Estimates, from a fitted model

For each compound: ML-estimated bandgap [eV]; ML-estimated thermal conductivity [W m⁻¹ K⁻¹]
NaZr2SnAs3O14 4.23, 3.21
K2MgGeS4 3.61, 1.39
Na4P2RuPb2O11 2.35, 1.41
MnZnS2 3.35, 5.01
CsDySe2 2.99, 1.60
BaIn2SiSe6 2.36, 0.54
NaSi2BO6 7.57, 3.32
Rb5Li6(AlO2)11 6.76, 3.19
BaNdSmS4 2.63, 1.22
LuZr3TlTe6Se2 0.39, 0.69
Rb4.59Mn0.41TeO6 2.16, 1.03
ZnB2O3F2 6.94, 5.7
CoBr 2.18, 3.02
Bi2GeSe3 0.42, 0.68
Na0.08Li2.92P 2.07, 3.87
Sr2SnSe4 1.85, 0.94
FeIrSe 0.49, 5.6
Sb2Se1.46S1.54 1.38, 1.01
Ba0.8Sr0.2In2SnSe6 1.76, 0.489
Ca2Mg5Cr8O22F2 1.48, 3.25
As0.1P1.9S3 2.89, 1.98
Cs0.25Na0.75Cl 8.00, 1.70
CsLaSe3O8 4.64, 1.14
H4PbC6S1.97Se0.03 2.02, 1.98